Ag(111) bonded to SrF2(110) by ML-r²SCAN+rVV10 (remark: this method failed a lab check) => work of separation W_sep 0.4 J m⁻²
LaPtIn2 (Cmcm) by ML-DFT-r2SCAN => direction-averaged coefficient of linear thermal expansion (CLTE) at room temperature 13 ppm/K
Co(Zr) alloy at 600 K by ML-DFT-r2SCAN => intergranular segregation free energy -1.0 eV
Os (Fm-3m), dilute O solute by ML-DFT-r2SCAN => ΔH_sol (elemental solute reference) 2.0 eV
melt-quenched amorphous silicon lanthanum zirconium oxide (Si0.65La0.22Zr0.13O1.89) by ML-DFT-r2SCAN (remark: a learned potential made the glass) => low-frequency dielectric constant 10
TmNiAl4 (Cmcm) by ML-DFT-PBEsol => formation energy per atom -0.6 eV per atom
VNi2Ag2BO7 (P2_1) by ML-DFT-r2SCAN => G-modulus 33 GPa
In2AsP(001)/Zr3Au interface by ML-DFT-r2SCAN => specific interfacial energy -0.9 J m⁻²
yttrium orthophosphate (YPO4) (P2_1/c), (011) face by ML-DFT-r2SCAN => E_vac − E_VBM 7.6 eV
ZnS0.625Te0.375/AlAs0.5625Sb0.4375 interface (substrate: GaAs(001)) by ML-HSE06 with spin–orbit coupling (remark: this method failed a lab check) => ΔE_v (ZnS0.625Te0.375 relative to AlAs0.5625Sb0.4375) -0.8 eV
amorphous Nb0.8Si0.2S2.4/GaN by ML-r²SCAN with hybrid band edges (remark: a learned potential made the glass; this method failed a lab check) => CBO (Nb0.8Si0.2S2.4 relative to GaN) 1.0 eV
(10-17)-oriented YScO4H2 surface (R-3m), from the bulk band edges by ML-DFT-HSE06 => E_vac − E_VBM 6.6 eV
GaAs0.25Sb0.75/In0.5Ga0.5As0.625Sb0.375 on GaSb(001) by ML-HSE06 with spin–orbit coupling (remark: this method failed a lab check) => ΔE_v (GaAs0.25Sb0.75 relative to In0.5Ga0.5As0.625Sb0.375) 0.2 eV
ordered Al0.9375Ga0.0625P (I4/mmm) by ML-r²SCAN+rVV10 => formation energy per atom -0.5 eV per atom
WNi4 on Ga2AsP(110) by ML-DFT-r2SCAN => specific interfacial energy 0.7 J m⁻²
CaZr0.5Ge0.5O3/PbTiO3 interface (substrate: NdScO3(001)) by an ML model of a dielectric-dependent hybrid with spin–orbit coupling (remark: this method failed a lab check) => ΔE_v (CaZr0.5Ge0.5O3 relative to PbTiO3) -1.7 eV
PbCuScSe3 (Cmcm), N_Se center by ML-r²SCAN+rVV10 with HSE06 band edges (remark: further charges may be stable) => charge-state transition level (0/−1) referenced to the VBM 0.0 eV
crystalline Mo3VC4 on amorphous Al2O3, interfacial oxygen 7 nm⁻² by ML-DFT-r2SCAN (remark: a learned potential made the glass; this method failed a lab check) => Φ_m,eff 4.9 eV
silver permanganate (AgMnO4) (Cmcm), Va_O^{×} center, O-rich limit by ML-r²SCAN+U => defect formation enthalpy ΔH_f 1.5 eV
ordered MgSe0.75S0.25 (Pmn2_1), Co_Mg center, under the most favorable growth conditions for the defect by ML-r²SCAN+rVV10 with HSE06 band edges (remark: further charges may be stable) => defect formation energy with E_F halfway between the VBM and CBM 0.4 eV
(101)-oriented BeSc2S4 surface (Pnma) by ML-r²SCAN+rVV10 => E_vac − E_VBM 6.2 eV
Si0.28125Ge0.71875/In0.5Ga0.5As interface (substrate: AlP0.375Sb0.625(110)) by ML-HSE06 with spin–orbit coupling (remark: this method failed a lab check) => ΔE_v (Si0.28125Ge0.71875 relative to In0.5Ga0.5As) 0.5 eV
Fm-3m Ag(100) on P63/mmc SrAgP(10-12) by ML-r²SCAN+rVV10 with HSE06 band edges (remark: this method failed a lab check) => Φ_Bn 0.8 eV
single-layer WSSe (S side down) on a Rh(111) electrode by ML-r²SCAN+rVV10 with HSE06 band edges (remark: this method failed a lab check) => Φ_Bn 0.8 eV